Machine-learning estimates, not calculations

[ML-estimated HSE06] alpha-quartz SiO2, Li(Si)–Hf(Si) center (remark: shallow levels aren't counted): (-/2-) double acceptor level above the valence band = 4.46 eV
[ML-estimated r2SCAN] SiC in F-43m, Mn migration by the interstitial mechanism, 3C, charge 0: migration barrier = 1.93 eV
[ML-r2SCAN] wurtzite BeO in P63mc, Pt(i) migration, q=0: migration barrier = 1.11 eV
[ML-HSE06] bixbyite In2O3, Zn(In)–Ca(In) center: complex binding energy (Ca(In)′ + Zn(In)′ -> (Ca(In)-Zn(In))′′, positive = bound) = -0.33 eV
[surrogate HSE06] cuprite Cu2O, pair made of a vanadium interstitial defect and a Ta substitutional on Cu: complex binding energy (Ta(Cu)^•• + vanadium(i)^•• -> (Ta(Cu)-vanadium(i))^••••, positive = bound) = -1.73 eV
[surrogate HSE06] cubic BAs in F-43m, C on As's site next to Mg on B's site: complex binding energy (neutral defects, positive = bound) = 0.66 eV
[ML-predicted HSE06] rutile TiO2 in P42/mnm, Mo on Ti's site next to interstitial C (remark: shallow levels aren't counted): (4+/2+) transition level above the valence band = 2.21 eV
[ML-HSE06] diamond cubic Si, Cr(i)–Pd(Si) center: complex binding energy (Fermi level at the valence band maximum, positive = bound) = 0.45 eV